Predictions of a model fitted to DFT (not simulated directly)

ML-HSE06 + SOC predicts that the GaAsP (12.5% P)/InAlP (25% In) heterojunction, strained to InP (110) (remark: this method failed a lab check) has a conduction-band edge of In0.25Al0.75P above that of GaAs0.875P0.125 of 0.4 eV.
ML-HSE06 + SOC gives the In0.125Ga0.875As0.625Sb0.375/In0.3125Al0.375Ga0.3125As heterojunction, strained to InP (001) (remark: this method failed a lab check) a conduction-band edge of In0.3125Al0.375Ga0.3125As above that of In0.125Ga0.875As0.625Sb0.375 of 0.1 eV.
ML-HSE06 + SOC gives the Al0.125Ga0.875As0.8125P0.1875/InP heterojunction, strained to InP (001) (remark: this method failed a lab check) a conduction-band edge of InP above that of Al0.125Ga0.875As0.8125P0.1875 of -0.1 eV.
ML-HSE06 + SOC gives the AlGaSb (56.25% Al)/InGaP (56.25% In) heterojunction, strained to AlP (001) (remark: this method failed a lab check) a conduction-band edge of In0.5625Ga0.4375P above that of Al0.5625Ga0.4375Sb of 0.4 eV.
ML-HSE06 + SOC predicts that the SiGe (68.75% Ge)/SiGe (71.875% Ge) heterojunction, strained to GaAs (001) (remark: this method failed a lab check) has a conduction-band edge of Si0.28125Ge0.71875 above that of Si0.3125Ge0.6875 of 0.0 eV.
ML-HSE06 + SOC predicts that the InAlSb (18.75% In)/InAs heterojunction, strained to InP (110) (remark: this method failed a lab check) has a conduction-band edge of InAs above that of In0.1875Al0.8125Sb of -0.8 eV.
ML-HSE06 + SOC gives the InP/In0.4375Ga0.5625P0.4375Sb0.5625 heterojunction, strained to In0.5625Ga0.4375As (001) (remark: this method failed a lab check) a conduction-band edge of In0.4375Ga0.5625P0.4375Sb0.5625 above that of InP of 0.2 eV.
ML-HSE06 + SOC predicts that the In0.6875Al0.3125As0.75Sb0.25/In0.0625Al0.75Ga0.1875As0.125Sb0.875 heterojunction, strained to GaSb (001) (remark: this method failed a lab check) has a conduction-band edge of In0.0625Al0.75Ga0.1875As0.125Sb0.875 above that of In0.6875Al0.3125As0.75Sb0.25 of 1.0 eV.
ML-HSE06 + SOC gives the Zn0.375Cd0.375Mg0.25Se/InAsP (50% P) heterojunction, strained to InP (110) (remark: this method failed a lab check) a conduction-band edge of InAs0.5P0.5 above that of Zn0.375Cd0.375Mg0.25Se of -0.3 eV.
ML-HSE06 + SOC predicts that Hg0.5625Zn0.125Mg0.3125Se0.625Te0.375/In0.8125Ga0.1875As on AlAs0.125Sb0.875(001) (remark: this method failed a lab check) has a conduction-band edge of In0.8125Ga0.1875As above that of Hg0.5625Zn0.125Mg0.3125Se0.625Te0.375 of -0.2 eV.
ML-HSE06 + SOC gives the SiGe (59.375% Ge)/In0.1875Ga0.8125As0.3125P0.6875 heterojunction, strained to GaAs (110) (remark: this method failed a lab check) a conduction-band edge of In0.1875Ga0.8125As0.3125P0.6875 above that of Si0.40625Ge0.59375 of 0.2 eV.
ML-HSE06 + SOC predicts that Al0.6875Ga0.3125As/Hg0.125Cd0.75Mg0.125S on GaAs(001) (remark: this method failed a lab check) has a conduction-band edge of Hg0.125Cd0.75Mg0.125S above that of Al0.6875Ga0.3125As of -1.0 eV.
ML-HSE06 + SOC gives the AlGaAs (12.5% Al)/Al0.0625Ga0.9375As0.75P0.25 heterojunction, strained to GaAs (001) (remark: this method failed a lab check) a conduction-band edge of Al0.0625Ga0.9375As0.75P0.25 above that of Al0.125Ga0.875As of 0.1 eV.
ML-HSE06 + SOC predicts that the SiGe (59.375% Ge)/Sn heterojunction, strained to Si0.375Ge0.625 (001) (remark: this method failed a lab check) has a conduction-band edge of Sn above that of Si0.40625Ge0.59375 of 0.0 eV.
ML-HSE06 + SOC predicts that the MgSe/AlAsSb (62.5% Sb) heterojunction, strained to GaSb (110) (remark: this method failed a lab check) has a conduction-band edge of AlAs0.375Sb0.625 above that of MgSe of 0.3 eV.
ML-HSE06 + SOC gives Si/MgS on InP(001) (remark: this method failed a lab check) a conduction-band edge of MgS above that of Si of 1.1 eV.